Calculated results with some random noise added

Ta interstitial migration in 4H-carborundum (net charge 0, unpaired electrons: 1) was studied in approximate DFT (r2SCAN), where its migration barrier in the (0 0 1) plane equals 2.14 eV.
Within approximate DFT (r2SCAN), Ag migration by the interstitial mechanism in ZrSiO4 (I41/amd) (zircon-type, charge +1) is found to have a migration energy along [0 0 1] of 0.04 eV.
Au migration by the interstitial mechanism in BeO (P63mc) (wurtzite, charge -1) was studied in approximate hybrid DFT (HSE06) (remark: In r2SCAN a form with the displaced host atom further from the guest, or the host further rearranged, lies up to 0.3 eV below the lowest compact form), where its migration barrier in the (0 0 1) plane equals 0.97 eV.
Within approximate hybrid DFT (HSE06), He migration by the interstitial mechanism in Al2O3 (R-3c) (corundum, charge 0) is found to have a migration energy (E$_{m}$) for three-dimensional transport of 2.21 eV.